# Predictions of a model fitted to DFT for known or invented materials

Formula  Symmetry  Case  Functional  Remark  Result
monoclinic La7Gd7Mn8CoCu9O46  Pc, #7  -  ML-r2SCAN+U  -  shear modulus G 76 GPa
trigonal La4C2N5  P-31m, #162  (10-12) slab  ML-r2SCAN  -  vacuum work function 2.00 eV
SrCa2Hf2Cu4Sn  P4/mmm  -  ML-r2SCAN  -  estimated bandgap 0.00 eV
Ni3Bi2S2  I213  -  ML-HSE06  -  estimated bandgap 0.00 eV
rhombohedral FrBe2(BO3)F2  R32, #155  -  ML-r2SCAN  -  estimated bandgap 6.48 eV
monoclinic Lu2SiO5 (10-1) on top of cubic Ge (110), coincidence cell 3  -  -  ML-r2SCAN+rVV10 with HSE06 band edges  -  valence band offset ΔE_v (positive if lower in the substrate) -4.18 eV
β-In0.25Ga1.75O3/β-AlIn0.25Ga0.75O3 heterojunction, strained to β-Ga2O3 (010)  -  -  an ML model of a dielectric-dependent hybrid with spin–orbit coupling  this method failed a lab check  valence band offset ΔE_v (positive if lower in the second layer) 0.04 eV
a-SiO2/a-HfO2 interface with Sm–Mo oxide interlayer (cation ratio 75:25)  -  -  ML-r2SCAN  a learned potential made the glass; this method failed a lab check; the HfO2 is largely crystalline  threshold voltage shift -0.380 V
Ca4Rh5As  P21/m  -  ML-r2SCAN  -  estimated bandgap 0.00 eV
a-Ge18Sb18Se17S47 (at.%)  -  -  ML-HSE06  a learned potential made the glass  estimated E_g excluding tail states 2.67 eV
tetragonal beryllium indium tin nitride BeIn2SnN4  I-42m, #121  -  ML-r2SCAN  -  bulk modulus 148 GPa
cubic Ag-Mg compound Ag3Mg  Pm-3m, #221  (110) slab  ML-r2SCAN  -  vacuum work function 4.07 eV
tetragonal TiAl (101)/chalcopyrite-type CuPN2 (110) interface  -  -  ML-r2SCAN+rVV10 with HSE06 band edges  this method failed a lab check  Schottky barrier to the conduction band 1.85 eV
P-3m1 CaZn2P2(0001) on Amm2 CaTiO3(100)  -  -  ML-r2SCAN+rVV10  this method failed a lab check  work of interfacial separation 0.95 J/m2
RhGa/Si (110) contact  -  -  ML-r2SCAN  -  interface energy per unit area 0.25 J/m2
monoclinic Ni-Ru-Ir compound NiRu2Ir6  C2/m, #12  (010) slab  ML-r2SCAN  -  vacuum work function 5.06 eV
Rh (111)/NaCl (001) (rock salt type)  -  -  ML-r2SCAN+rVV10 with HSE06 band edges  -  Schottky barrier to the conduction band 2.98 eV
V(110) on WB(112) (α-MoB structure)  -  -  ML-r2SCAN+rVV10  this method failed a lab check  work of separation (WoS) 5.29 J/m2
rhombohedral Sr3As4O12Cl2  R-3, #148  -  ML-r2SCAN+rVV10  -  shear modulus G 33.7 GPa
rhombohedral Zr-Ga-Fe-Pd compound ZrGa10Fe2Pd  R3, #146  -  ML-r2SCAN  -  formation energy per atom -0.22 eV atom⁻¹
PdBi2/1L-Bi2Se3 contact  -  -  ML-r2SCAN+rVV10 with HSE06 band edges  this method failed a lab check  Schottky barrier to the conduction band -0.83 eV
cubic SrO (100) on top of cubic Ge (110), coincidence cell 2  -  -  ML-r2SCAN+rVV10 with HSE06 band edges  -  valence band offset ΔE_v (positive if lower in the substrate) -2.46 eV
Pt3Sn(111) on ZrO2(101) (tetragonal zirconia structure)  -  -  ML-r2SCAN+rVV10 with HSE06 band edges  -  Schottky barrier to the conduction band 2.18 eV
Fe3Sn/4H-SiC (0001) contact  -  -  ML-r2SCAN  -  interface energy per unit area 2.72 J/m2